Approximate values from a learned model:

ML-HSE06 predicts that a gallium self-interstitial (Gaᵢ) in gallium sulfide Ga₂S₃ in No. 206 (remark: further charges may be stable) has an ε(+/0) − Ev of 2.3 eV.

ML-r2SCAN+rVV10 with HSE06 band edges predicts that Sb on Al's site in BAl4Sb5 in Imm2 (remark: further charges may be stable) has an ε(+/0) − Ev of 0.8 eV.

ML-r2SCAN with HSE06 band edges gives interstitial Li in CaLi2O4 in I41/a (remark: further charges may be stable) an ε(+/0) − Ev of 3.0 eV.

ML-HSE06 gives Br on O's site in AcOBr in P4/nmm (remark: further charges may be stable) an ε(+/0) − Ev of 5.0 eV.

ML-HSE06 predicts that a hydrogen interstitial defect (Hᵢ) in sodium tungsten oxide Na₆WO₆ in No. 4 (remark: further charges may be stable) has an ε(+/0) − Ev of 3.4 eV.

ML-DD-RSH-CAM predicts that substitutional carbon on the phosphorus site (C_{P}) in Sr₄SbPO in No. 31 (remark: further charges may be stable) has an ε(+/0) − Ev of 0.7 eV.

ML-HSE06 predicts that an oxygen self-interstitial (Oᵢ) in barium magnesium tungsten oxide Ba₂MgWO₆ in No. 225 (remark: further charges may be stable) has an ε(+/0) − Ev of 1.0 eV.

ML-r2SCAN+rVV10 with HSE06 band edges gives substitutional selenium on the arsenic site (Se_{As}) in SbAs₃Te₆ in No. 11 (remark: further charges may be stable) an ε(+/0) − Ev of 0.4 eV.

ML-DD-RSH-CAM gives Ho on Ca's site in Cs8Ba3Ca3H20 in P1 (remark: further charges may be stable; 4f levels left out) an ε(+/0) − Ev of 4.2 eV.

ML-HSE06 predicts that a tin self-interstitial (Snᵢ) in orthorhombic Ca₂Sn (remark: further charges may be stable) has an ε(+/0) − Ev of 0.1 eV.

ML-HSE06 predicts that substitutional germanium on the zinc site (Ge_{Zn}) in copper zinc indium sulfide CuZn₃InS₅ in No. 1 (remark: further charges may be stable) has an ε(+/0) − Ev of 1.1 eV.

ML-HSE06 gives substitutional sulfur on the arsenic site (S_{As}) in AsCdAlTe₃ in No. 8 (remark: further charges may be stable) an ε(+/0) − Ev of 0.4 eV.